Surrogate-model predictions for materials that may not exist (not simulated directly)

Ba2PtThO6 (barium platinum thorium oxide) in Fm-3m
functional: ML-DFT-r2SCAN
effective mass of holes: 2.30 m_0

TePt2Se2S2 in P-3m1
functional: ML-DFT-HSE06
estimated bandgap energy: 0.00 eV

BaHfF6 (barium hafnium fluoride) in R3m
functional: ML-DFT-r2SCAN
m_e*: 2.8 m_0

non-crystalline ZrO2-HfO2-La2O3-Nb2O5 (molar ratio 40.5:36.8:16.6:6.1)
functional: ML-r2SCAN+rVV10
remark: a learned potential made the glass
energy of formation from the elements: -3.65 eV atom⁻¹

Os2Si3 (osmium silicide) in P-4c2
functional: ML-DFT-HSE06
optical permittivity ε_opt: 16.4

non-crystalline Se63Ge20Sb17
functional: ML-r2SCAN+D3
remark: a learned potential made the glass
form. energy: -0.19 eV atom⁻¹

YAlB2O6 in C2/c, neutral O vacancy, O-rich
functional: ML-DFT-r2SCAN
formation enthalpy: 6.56 eV

tungsten(111)–single-layer zirconium diselenide interface
functional: ML-r2SCAN+rVV10
work of adhesion W_adh for rigid separation: 1.98 J/m^2